formula; space group; case; theory; ionization energy [eV]
Ba2 F6 Pd1; Cmce; (100)-oriented surface, from the bulk band edges; ML-HSE06; 8.0